These calculated values have been blurred a little, so none is exact.

System: substitutional C on Ge or Si sites at the Si0.5Ge0.5/Ge(001) interface (impurity sheet density 1.55×10¹⁴ cm⁻²) (remark: the alloy is an ordered stand-in); functional: approximate r2SCAN; segregation energy from bulk Ge: about -0.18 eV.
With the approximate r2SCAN functional, the lowest obtained energy ΔE_min at 4.45 Å defect spacing and charge -3, measured from the closest-pair configuration for the Y-C pair (YHf–CO) in baddeleyite-type hafnium oxide works out to -0.7 eV.
Approximate r2SCAN with hybrid band edges puts the conduction band offset (Sc2O3 minus InSb) for amorphous Sc2O3 deposited on InSb (remark: a learned potential made the glass; this method failed its lab check) at about 3.11 eV.
Based on approximate r2SCAN+rVV10 with HSE06 band edges, the barrier height for electrons going from Bi2Se3 to HfO2 for Fm-3m HfO2 (111) grown on R-3m Bi2Se3 (0001) is estimated at about 3.4 eV.
Checked the approximate r2SCAN E_bind for Sb_Sn^{+} + V_O^{2+} ⇌ (Sb_Sn–V_O)^{3+} (> 0 is attractive) for Sb on Sn's site next to a vacancy of O in rutile SnO2 (P42/mnm) and got -0.6 eV.
Approximate HSE06 predicts the E_bind for Fermi energy at the valence band edge (> 0 is attractive) for the H-P pair (H_i–P_Si) in zincblende Si0.5Ge0.5 (compositionally ordered alloy) (remark: P_Si–H_i(+2) can rearrange into a lower defect; P_Si(+1) can rearrange into a lower defect) to be -0.3 eV.
We consider Si0.5Ge0.5 on (110) Si with Te substitution for either Ge or Si at the interface (impurity sheet density 1.19×10¹⁴ cm⁻²) (remark: the alloy is an ordered stand-in), for which the approximate HSE06 substitutional impurity energy in the bulk of the silicon, referenced to the principal interfacial site is 0.0 eV.
